Predictions of a model fitted to DFT for known or invented materials (not calculations):

Calculations on Cs4GeO4 in P-1 with ML-HSE06 hybrid DFT yield a predicted band gap of 4.16 eV.